| Crystal | Method | Remark | VBO (AlAs₀.₉₃₇₅Sb₀.₀₆₂₅ relative to Zn₀.₅₆₂₅Cd₀.₄₃₇₅S₀.₆₈₇₅Se₀.₃₁₂₅) [eV] |
|---|---|---|---|
| AlAs₁₋ₓSbₓ (x = 0.0625)/Zn₀.₅₆₂₅Cd₀.₄₃₇₅S₀.₆₈₇₅Se₀.₃₁₂₅ interface on Si₀.₇₈₁₂₅Ge₀.₂₁₈₇₅(001) | ML-HSE06+SOC | this method failed a lab check | 1.04 |